Estimates from a network trained on simulations for real and hypothetical materials (not simulated directly):

Calculations on Sr2LaAu6 (No. 191) with ML-r2SCAN yield an absorption of a small sphere in water (400 to 700 nm) of 27 μm²/μm³.
Calculations on Sr4AuSe3 (C2/m) with ML-r2SCAN+rVV10 yield a Young's modulus of 57 GPa.
With ML-r2SCAN, we obtain for Ho2Ni2Pb (No. 65) a cohesive energy with spin-orbit coupling of 4.5 eV/atom.
Calculations on SMgO4 (No. 88) (at 300 K) with ML-r2SCAN yield a tunnelling percent of conductivity of 13.